Machine-learning estimates for materials that may not exist (not simulated directly).

## trigonal cobalt aluminum oxide Co$_{2}$Al$_{4}$O$_{9}$ (P$\bar{3}$), (10$\bar{1}$0) surface plane
ML-DFT-r2SCAN results
VBM depth below vacuum: 6.07 eV

## orthorhombic TiO(WO$_{4}$) (Pnma), (112) surface plane
ML-DFT-r2SCAN results
VBM depth below vacuum: 8.15 eV

## triclinic sodium iron oxide Na$_{2}$FeO$_{3}$ (P$\bar{1}$), (101) surface plane
ML-DFT-r2SCAN results
VBM depth below vacuum: 4.20 eV

## tetragonal In$_{4}$SbS$_{8}$ (P4mm), (001) surface plane
ML-DFT-r2SCAN results
VBM depth below vacuum: 5.67 eV